Q: What does ML-r²SCAN+rVV10 give for Rb2Gd2Ge9Bi6Te26 (I-4)?
A: The heat of formation is -0.35 eV per atom.

Task: estimate the ML-r2SCAN result for Bi4SbS7 (Cm).
Answer: heat of formation -0.32 eV per atom

Task: estimate the ML-r2SCAN result for Zr2CoRh5 (P4/mmm).
Answer: heat of formation -0.61 eV per atom

Q: What does ML-r²SCAN+rVV10 give for CsZnAuS2 (Cmme)?
A: The heat of formation is -0.92 eV per atom.

Q: What does ML-r2SCAN give for TmCoAl5 (P4/mmm)?
A: The heat of formation is -0.49 eV per atom.

Q: What does ML-r²SCAN+rVV10 give for Mg2RhAgY2 (P-42m)?
A: The heat of formation is -0.41 eV per atom.

Task: estimate the ML-LDA result for Pd2Zn (I4/mmm).
Answer: heat of formation -0.46 eV per atom

Q: What does ML-HSE06+D3 give for K9SrAlCuB3Se12 (P-1)?
A: The heat of formation is -1.10 eV per atom.

Q: What does ML-r2SCAN give for AgPF7 (Pnma)?
A: The heat of formation is -2.31 eV per atom.

Task: estimate the ML-r2SCAN result for Sc3NbO4S3 (Pna21).
Answer: heat of formation -2.83 eV per atom

Task: estimate the ML-r2SCAN result for VRuIr2 (P4/mmm).
Answer: heat of formation -0.41 eV per atom

Task: estimate the ML-HSE06 result for CrOF3 (P41).
Answer: heat of formation -2.31 eV per atom

Q: What does ML-r²SCAN+rVV10 give for Be14Sb3P3N18O2 (Pmm2)?
A: The heat of formation is -1.23 eV per atom.

Q: What does ML-r2SCAN give for Sr5Mg3Ga5Pt4 (C2)?
A: The heat of formation is -0.72 eV per atom.

Task: estimate the ML-r2SCAN result for Hf3AlFe4Ir4 (Pmm2).
Answer: heat of formation -0.61 eV per atom

Q: What does ML-PBEsol give for CaFe11Si (P4/nmm)?
A: The heat of formation is -0.01 eV per atom.